Neither calculated nor measured, every value below is a machine-learned model's estimate of what the named method would find. Some random noise has been added.

We report the ML-estimated r2SCAN+rVV10 work of separation after relaxation for the Cu(111)/IrO2(101) (rutile structure) boundary decorated with a sheet density of 1.4e15 C atoms per cm² (remark: this method has passed no lab check, and failed one on pairs that react) as about 1.24 J/m2.
The ML-estimated r2SCAN+rVV10 value of the relaxed work of separation (impurity left on the energetically preferred surface) for the Y(0001)/TaN(10-11) (ε-TaN structure) junction incorporating 7.2 atoms/nm² of S (remark: this method has passed no lab check, and failed one on pairs that react) is 2.76 J/m².
In this work, the relaxed work of separation (impurity left on the energetically preferred surface) for Cr(110) in contact with N-ended ε-TaN-type TaN(11-21) across an interface containing an amount of O equivalent to 3/4 ML (remark: this method has passed no lab check, and failed one on pairs that react) at the ML-estimated r2SCAN+rVV10 level is 1.3 J/m2.
Modelling the Cu3Au(111)/Al-ended Ti2AlN(0001) (211 MAX structure) interface after the addition of Al at 0.44 monolayer coverage (remark: this method has passed no lab check, and failed one on pairs that react) with ML-estimated r2SCAN+rVV10, one finds that the work of separation (relaxed, with the impurity staying on whichever surface gives the lower energy) is about 2.5 J/m².
When NiAl(110) on HfO2(111) (baddeleyite structure) with S at a dose of 9.6e14 cm^-2 between them (remark: this method failed a lab check: a work of adhesion's change between two substrates) is treated with ML-estimated r2SCAN+rVV10, the relaxed work of separation (impurity left on the energetically preferred surface) is 0.43 J/m2.
The work of separation after relaxation for the Ga(010)/MgF2(110) (rutile structure) interface after the addition of Cl at an areal density of 8.4 nm^-2 (remark: this method failed a lab check: a work of adhesion's change between two substrates), according to ML-estimated r2SCAN+rVV10, is 0.3 J/m².
The value we adopt for the ML-estimated r2SCAN+rVV10 film-substrate work of separation (including relaxation, with the impurity remaining on the surface where it is more stable) of the Ag(001)/rock salt-type ZrN(001) junction incorporating H at 6.7 atoms per nm² (remark: this method has passed no lab check, and failed one on pairs that react) is 1.6 J/m².
For Ir(001) in contact with Fe2P-type Pd2Si(0001) across an interface containing 1.3e15 atoms/cm² of C (remark: not checked against measurements), the work of separation (relaxed, with the impurity staying on whichever surface gives the lower energy) expected from ML-estimated r2SCAN is about 1.9 J/m2.
Note on Rh(001) in contact with In2O3(110) (bixbyite structure) across an interface containing 9.6 atoms of S per square nanometre (remark: not checked against measurements): relaxed separation work with ML-estimated r2SCAN is about 0.4 J/m2.
